Q: What does ML-r2SCAN with HSE06 band edges give for an O vacancy defect (VO) in Sr<sub>2</sub>GeO<sub>4</sub> [No. 164] (in the growth that favours it most) (remark: further charges may be stable)?
A: The formation energy with Fermi level in mid gap is 0.8 eV.

Task: estimate the ML-r2SCAN+rVV10 with HSE06 band edges result for Ga vacancy in CsGaP2 [P21/c] (in the growth that favours it most) (remark: further charges may be stable).
Answer: formation energy with Fermi level in mid gap 1.6 eV

Q: What does ML-r2SCAN meta-GGA give for amorphous Zr61Y39 oxide (remark: a learned potential made the glass)?
A: The static dielectric constant is 22.

Task: estimate the ML-r2SCAN meta-GGA result for CoPb<sub>2</sub>SbO<sub>6</sub> [No. 15].
Answer: estimated band gap 1.1 eV

Q: What does ML-r2SCAN meta-GGA give for Pd<sub>2</sub>Sn<sub>2</sub>CuGaTaMg [No. 25]?
A: The shear modulus is 47 GPa.

Q: What does ML-r2SCAN+rVV10 give for the Sc<sub>2</sub>Se<sub>3</sub> (001)/Si<sub>2</sub>N<sub>2</sub>O (010) interface (remark: this method failed a lab check)?
A: The work of separation is 1.4 J/m².

Q: What does ML-r2SCAN and r2SCAN+rVV10 give for CdSn2O2Br2 [C2/m]?
A: The static dielectric constant is 17.

Q: What does ML-r2SCAN meta-GGA give for a neutral Fe vacancy defect (VFe) in Zn<sub>4</sub>Fe<sub>2</sub>Sr<sub>9</sub>O<sub>14</sub> [No. 12] (Fe-rich)?
A: The formation energy is 1.3 eV.

Q: What does ML-r2SCAN+rVV10 with HSE06 band edges give for antisite Hg on the Te sublattice (HgTe) in ordered Mg<sub>0.5</sub>Hg<sub>0.5</sub>Te [No. 26] (remark: further charges may be stable)?
A: The transition level above valence band (+1/0) is 0.9 eV.

Task: estimate the ML-r2SCAN meta-GGA result for Hf<sub>3</sub>C<sub>2</sub>N [No. 164].
Answer: shear modulus 202 GPa

Task: estimate the ML-r2SCAN meta-GGA result for HgAgKGeSe<sub>4</sub> [No. 15].
Answer: electronic permittivity by r2SCAN 6.9

Task: estimate the ML-r2SCAN with HSE06 band edges result for ScPd on SiGe(001) (remark: this method failed a lab check).
Answer: electron barrier 0.4 eV

Q: What does ML-DD-RSH-CAM with spin-orbit coupling give for SrS<sub>2</sub>H<sub>2</sub> [No. 164]?
A: The estimated band gap is 6.1 eV.

Q: What does ML-r2SCAN+rVV10 give for the (110) surface of MnAuTe4 [C2/m]?
A: The surface energy is 0.4 J/m².

Q: What does an ML model of a dielectric-dependent hybrid with spin–orbit coupling give for the SrZr<sub>x</sub>Ti<sub>1−x</sub>O<sub>3</sub> (x = 0.25)/AgNbO<sub>3</sub> heterojunction grown on SrTiO<sub>3</sub>(001) (remark: this method failed a lab check)?
A: The electron barrier from the first layer into the second is -0.7 eV.

Task: estimate the ML-r2SCAN meta-GGA result for the MoSnLi<sub>2</sub>O<sub>6</sub>(100) surface [No. 34] (from the bulk band edges).
Answer: ionization potential 8.0 eV

Q: What does ML-r2SCAN meta-GGA give for Rh<sub>3</sub>Tc<sub>3</sub>C<sub>2</sub> [No. 47]?
A: The plasma frequency is 5.6 eV.

Q: What does ML-r2SCAN meta-GGA give for the (214) surface of ZrAl2Ge [P4/mmm]?
A: The work function is 4.1 eV.

Task: estimate the ML-r2SCAN meta-GGA result for Ti3Cu on amorphous Al2O3 (remark: a learned potential made the glass; this method failed a lab check).
Answer: effective work function 3.8 eV

Q: What does ML-DD-RSH-CAM give for O vacancy in Be2Si3O8 [C2] (remark: further charges may be stable)?
A: The transition level above valence band (+1/0) is 4.8 eV.

Q: What does ML-r2SCAN meta-GGA give for a Hf<sub>3</sub>Si<sub>2</sub> contact on InAs (001)?
A: The interface energy is 0.3 J/m².

Task: estimate the ML-HSE06 hybrid DFT result for Sc<sub>2</sub>LaS<sub>4</sub> [No. 62].
Answer: estimated band gap 0.0 eV

Q: What does an ML model of an optimally tuned hybrid with spin-orbit coupling give for FrRb(ClO4)2 [P21/m]?
A: The estimated band gap is 10.6 eV.

Q: What does ML-r2SCAN meta-GGA give for a single silver impurity atom in Pt [No. 225]?
A: The heat of solution from its element is 0.1 eV.

Task: estimate the ML-r2SCAN+rVV10 with HSE06 band edges result for the tetragonal PbTiO<sub>3</sub> (100)/YTaO<sub>4</sub> (001) heterojunction.
Answer: valence offset (film less substrate) 1.7 eV

Q: What does ML-r2SCAN meta-GGA give for Mg<sub>2</sub>Cu<sub>3</sub>SbO<sub>6</sub> [No. 167]?
A: The static dielectric constant is 8.

Q: What does ML-r2SCAN+rVV10 give for monolayer phosphorene on Sb(0001)?
A: The unrelaxed work of separation is 0.3 J/m².

Task: estimate the ML-r2SCAN meta-GGA result for GaIn<sub>2</sub>Zr [No. 139].
Answer: plasma frequency 4.9 eV

Q: What does ML-HSE06 hybrid DFT give for Cu<sub>2</sub>O<sub>4</sub>S [No. 14]?
A: The electronic permittivity is 3.2.

Task: estimate the ML-HSE06 with spin–orbit coupling result for the In<sub>x</sub>Al<sub>1−x</sub>As (x = 0.75)/In<sub>0.0625</sub>Al<sub>0.9375</sub>As<sub>0.125</sub>Sb<sub>0.875</sub> heterojunction grown on ZnTe(001) (remark: this method failed a lab check).
Answer: electron barrier from the first layer into the second 1.0 eV

Q: What does ML-HSE06 hybrid DFT give for Pu<sub>4</sub>Mg<sub>3</sub>Gd<sub>4</sub>SrLi<sub>3</sub>NaO<sub>16</sub>F<sub>8</sub> [No. 5]?
A: The formation energy is -3.3 eV per atom.

Q: What does ML-r2SCAN meta-GGA give for InSSi [No. 83]?
A: The estimated band gap is 1.1 eV.